Machine-learning estimates, not calculations

Compound	Space group	System	Theory	Result
monoclinic HfO2	P21/c	aluminum in place of one hafnium atom paired with an extra, interstitial oxygen atom	ML-estimated HSE06	energy released by the reaction Al_Hf(-1) + O_i(+2) → Al_Hf–O_i(+1) 1.69 eV
4H-SiC	-	complex of arsenic replacing a silicon atom and bismuth in place of one silicon atom	estimated HSE06	complex binding energy for total charge 0 0.42 eV
silicon	-	first-neighbour pair formed by the Pd-on-Si substitution and Si at an interstitial site	ML-predicted HSE06	energy lowering upon pairing, Pd_Si(0) + Si_i(0) → Pd_Si–Si_i(0) 2.47 eV